Surrogate-model predictions

| compound | functional | remark | interfacial work of separation [J m⁻²] |
|---|---|---|---|
| P-421m BaS3 (100) with a C2/m NbSb2 (001) overlayer | ML-estimated r2SCAN+rVV10 | this method failed a lab check: work of separation | 2.3 |
| Pm-3m TmIn3 (100) with a P63/m Nb3S4 (10-10) overlayer | ML-estimated r2SCAN+rVV10 | - | 1.7 |
| Fd-3m LaRh2 (111) with a Fm-3m Co (111) overlayer | ML-estimated r2SCAN+rVV10 | - | 2.8 |
| Cmcm SnSe (010) with a Cmcm NbB (010) overlayer | ML-estimated r2SCAN+rVV10 | this method failed a lab check: work of separation | 2.4 |
| Fm-3m SnF3 (110) with an I-42d CuInTe2 (110) overlayer | ML-estimated r2SCAN+rVV10 | - | 0.4 |
| P6422 TaSi2(10-10) on P63/mmc BaAgSb(10-10) | ML-estimated r2SCAN+rVV10 | this method failed a lab check: work of separation | 1.5 |
| I41/amd YVO4 (100) with a P63/mmc InSe (0001) overlayer | ML-estimated r2SCAN+rVV10 | - | 0.3 |
| P42/n Zr3Ge (100) with a Pnma ZrPtGe (100) overlayer | ML-estimated r2SCAN+rVV10 | - | 3.5 |
| Cmcm CaTi2O4 (021) with a P4/mmm NbRu (101) overlayer | ML-estimated r2SCAN+rVV10 | - | 3.5 |
| P63/mmc C (0001) with a Pmmn Cu3Al (021) overlayer | ML-estimated r2SCAN+rVV10 | - | 0.4 |
| F-43m TbNiSb (100) with a P212121 BeO2H2 (001) overlayer | ML-estimated r2SCAN+rVV10 | - | 1.1 |
| C2/c MgGeO3 (110) with a Pm-3m TmMg (100) overlayer | ML-estimated r2SCAN+rVV10 | this method failed a lab check: work of separation | 2.1 |
| Pmmn Ag3Sn (100) with a C2/m Ni3Sn4 (100) overlayer | ML-estimated r2SCAN+rVV10 | - | 2.1 |
| Pnma Cr3C2 (001) with a Fd-3m LaRu2 (100) overlayer | ML-estimated r2SCAN+rVV10 | - | 4 |
| R-3m KPrTe2 (0001) with a Pm-3m MgAu (111) overlayer | ML-estimated r2SCAN+rVV10 | this method failed a lab check: work of separation | 0.6 |
| I41md NbP(101) on P4/mmm TaRu(101) | ML-estimated r2SCAN+rVV10 | - | 4 |